- K2P3O5Cl7(100) surface (space group C2/c), from the bulk band edges: ML-HSE electron affinity (EA) 1.8 eV
- WNaO3Cl(001) surface (space group Pnma), from the bulk band edges: ML-HSE electron affinity (EA) 4.3 eV
- ZrCe4O10(0001) surface (space group R-3m), from the bulk band edges: ML-HSE electron affinity (EA) 4.1 eV
- CdTmRbS3(010) surface (space group Cmcm), from the bulk band edges: ML-r2SCAN+rVV10 (remark: 4f levels left out) electron affinity (EA) 0.5 eV
- CoMnAs2O8(10-1) surface (space group P21/m), from the bulk band edges: ML-HSE electron affinity (EA) 6.6 eV
- YSI(101) surface (space group P4/nmm), from the bulk band edges: ML-r²SCAN electron affinity (EA) 3.8 eV
- BaZn3O4 (space group I-42m), (001) surface, from the bulk band edges: ML-r²SCAN electron affinity (EA) 2.2 eV
- Ni3P2Se8(10-13) surface (space group P-3m1), from the bulk band edges: ML-r2SCAN+rVV10 electron affinity (EA) 4.9 eV